Rough figures, taken from calculations and perturbed at random

Formula & Symmetry & System & Theory & Remark & Result \\
\hline
baddeleyite-type HfO2 & - & Lu on Hf's site next to a vacancy of O & approximate HSE06 & - & transition level for 0/-1 relative to the VBM 3.98 eV \\
wurtzite GaN & - & Si_Ga-V_N complex & approximate HSE06 & - & position of the +2/+1 level above the VBM 2.56 eV \\
C & Fd-3m & O substituting for C and a single B atom replacing C side by side & approximate HSE06 & - & transition level above valence band (-1/-2) 4.44 eV \\
α-Al2O3 & - & first-neighbour pair formed by the Al monovacancy and substitutional Hf on the Al site & approximate HSE06 & - & +2/+1 charge-state transition energy above the VBM 0.51 eV \\
HfZrO4 & Pc & C on O's site next to interstitial H, an ordered alloy & approximate HSE06 & - & +1/-1 charge-state transition energy above the VBM 3.27 eV \\
silicon & - & complex of a Pt_Si substitution and sulfur on the silicon site & approximate HSE06 & - & transition level above valence band (0/-2) 1.1 eV \\
α-quartz SiO2 & - & C_Si substitutional defect as a nearest neighbour of one Cu atom in an interstitial position & approximate HSE06 & C_Si–Cu_i(-2) can rearrange into a lower defect; the host may rearrange around C_Si–Cu_i(-2); some electrons of C_Si–Cu_i(-2) may be the host's own; C_Si–Cu_i(-3) can rearrange into a lower defect; the host may rearrange around C_Si–Cu_i(-3); some electrons of C_Si–Cu_i(-3) may be the host's own; C_Si–Cu_i(-3) may not be converged; C_Si–Cu_i can rearrange into a lower defect & transition level for -2/-3 relative to the VBM 7.64 eV \\